Estimates, from a fitted model

For each compound: ML-estimated total thermal conductivity [W/(cm K)]; ML-estimated highest Γ-point phonon frequency [THz]; ML-estimated atomic volume Ω [Å³ per atom]
RbInTe2 = 0.009 5.4 36.9
BaGa2SiSe6 = 0.0065 13 26.1
Eu1 F13 Ta2 = 0.015 24 14.74
Fe4 N12 Tm1 = 0.09 41 11.30
Fe8 O27 Y10 = 0.058 19 11.62
Cl3 Cs3 Er2 I6 = 0.0042 6.7 40.9
Ga1 Na1 S2 (space group Pna21) = 0.036 12 22.5
Ag5 C6 Rb1 S9 Te3 = 0.0059 35 22.8
Zn0.4Be0.6Te = 0.12 14 24.4
Ce2 Ga4 Se3 Te6 = 0.009 7.5 29.2
Zr0.68Ti0.32CoSb = 0.12 8.1 18.05
Ba0.58Sr0.42F2 = 0.034 9.4 18.25
Al5 Co3 O12 = 0.09 23 9.16
KZn(OH)3·3H2O = 0.015 100 9.53
Gd2Si2S7 = 0.013 17 22.3
Ag5 Rb1 Te3 (space group P42/mnm) = 0.0019 5.0 26.7